Estimated by a model fitted to DFT

orthorhombic hafnium monosilicide (001)/α-Ti₂Se(110) junction by ML-estimated r2SCAN+rVV10 -> interface separation energy 3 J m-2
hexagonal tungsten carbide (112̄0)/trigonal samarium oxysulfide (011̄1) junction by ML-estimated r2SCAN+rVV10 (remark: this method failed a lab check: work of separation) -> interface separation energy 1.7 J m-2
Cmcm V2B3(010) on I4/mcm Hf2Si(001) by ML-estimated r2SCAN+rVV10 -> interface separation energy 5.2 J m-2
orthorhombic strontium zirconate (101)/cubic strontium titanate (100) junction by ML-estimated r2SCAN+rVV10 -> interface separation energy 3.1 J m-2
β-Ta₂N(101̄0)/hexagonal LaZn₅(0001) junction by ML-estimated r2SCAN+rVV10 -> interface separation energy 3 J m-2
rock-salt gadolinium antimonide (100)/orthorhombic platinum digermanide (101) junction by ML-estimated r2SCAN+rVV10 -> interface separation energy 1.8 J m-2
rhombohedral IGZO(112̄0)/rhombohedral Ca₂PI(0001) junction by ML-estimated r2SCAN+rVV10 -> interface separation energy 0.3 J m-2
platinum(111)–C-terminated ζ-Fe2N-structured ditungsten carbide (110) interface by ML-estimated r2SCAN+rVV10 (remark: this method has passed no lab check, and failed one on pairs that react) -> work of interfacial separation per unit area 3.8 J m-2
cubic germanium(100)/cubic strontium zirconate (110) junction by ML-estimated r2SCAN+rVV10 -> interface separation energy 1.2 J m-2
D03 triiron silicide (100)/orthorhombic potassium peroxide (111) junction by ML-estimated r2SCAN+rVV10 (remark: this method failed a lab check: work of separation) -> interface separation energy 0.4 J m-2
hexagonal technetium(101̄0)/hexagonal molybdenum monocarbide (101̄0) junction by ML-estimated r2SCAN+rVV10 -> interface separation energy 5.3 J m-2
B2 TiRe(111)/bcc tungsten(111) junction by ML-estimated r2SCAN+rVV10 -> interface separation energy 8.6 J m-2
antifluorite sodium telluride (110)/trigonal germanium dioxide (101̄1) junction by ML-estimated r2SCAN+rVV10 -> interface separation energy 1.3 J m-2
Fd-3m HfMo2(100) on Pm-3m TmMg(100) by ML-estimated r2SCAN+rVV10 -> interface separation energy 4.1 J m-2
α-Ti₃SiC₂(0001)/anti-ThCr2Si2-type La₂BiO₂(103) junction by ML-estimated r2SCAN+rVV10 -> interface separation energy 2.5 J m-2
cubic titanium nitride (100)/tetragonal CdZnTe₂(100) [zincblende (110)] junction by ML-estimated r2SCAN+rVV10 (remark: this method failed a lab check: work of separation) -> interface separation energy 0.5 J m-2
L10 NbIr(101)/tetragonal titanium trialuminide (112) junction by ML-estimated r2SCAN+rVV10 -> interface separation energy 4.4 J m-2
I4/mmm Li2CN2(101) on P3121 GeO2(10-11) by ML-estimated r2SCAN+rVV10 -> interface separation energy 1.5 J m-2
P63/mmc Tc(10-11) on P4/mmm TaRu(110) by ML-estimated r2SCAN+rVV10 -> interface separation energy 5.5 J m-2
hexagonal YGa₂(0001)/cubic LaRu₂(111) junction by ML-estimated r2SCAN+rVV10 -> interface separation energy 2.8 J m-2
β-WP₂(021)/6H silicon carbide (101̄0) junction by ML-estimated r2SCAN+rVV10 (remark: this method failed a lab check: work of separation) -> interface separation energy 3 J m-2
hexagonal tungsten carbide (112̄0)/cubic scandium antimonide (100) junction by ML-estimated r2SCAN+rVV10 -> interface separation energy 2.2 J m-2
hexagonal Hf₅Si₃(101̄0)/cubic yttrium dodecaboride (100) junction by ML-estimated r2SCAN+rVV10 -> interface separation energy 4.6 J m-2
fcc gold(111)/pyrite-type ruthenium ditelluride (111) junction by ML-estimated r2SCAN+rVV10 (remark: this method failed a lab check: work of separation) -> interface separation energy 1.6 J m-2
tetragonal BaNb₇O₉(001)/chalcopyrite copper indium telluride (110) junction by ML-estimated r2SCAN+rVV10 (remark: this method failed a lab check: work of separation) -> interface separation energy 0.7 J m-2
cubic calcium(110)/tetragonal copper aluminum diselenide (101) junction by ML-estimated r2SCAN+rVV10 (remark: this method failed a lab check: work of separation) -> interface separation energy 1.6 J m-2
gold(001)–silica(111) (α-cristobalite type) interface by ML-estimated r2SCAN+rVV10 (remark: this method failed a lab check: a work of adhesion's change between two substrates) -> work of interfacial separation per unit area 0.7 J m-2
hexagonal Sc₅Ge₃(101̄0)/tetragonal Zr₃GeO₈(103) junction by ML-estimated r2SCAN+rVV10 (remark: this method failed a lab check: work of separation) -> interface separation energy 3.4 J m-2
tetragonal strontium peroxide (001)/trigonal calcium magnesium nitride (101̄1) junction by ML-estimated r2SCAN+rVV10 -> interface separation energy 0.9 J m-2
cubic lutetium monosulfide (100)/bcc tungsten(110) junction by ML-estimated r2SCAN+rVV10 -> interface separation energy 2.4 J m-2
R-3 Pd20Te7(11-20) on Pnma FeB(001) by ML-estimated r2SCAN+rVV10 -> interface separation energy 2.6 J m-2
hexagonal palladium monotelluride (0001)/cubic LaRu₂(111) junction by ML-estimated r2SCAN+rVV10 -> interface separation energy 3.1 J m-2